Machine-learning estimates, not calculations

Crystal, System, Method, Pairing energy for Na_Zn (q = -1) + Cr_i (q = +1) → (Na_Zn–Cr_i) (q = 0) (energy cost of separating the pair) [eV]
zinc blende ZnS, Cr_i–Na_Zn center, ML-estimated HSE, 0.75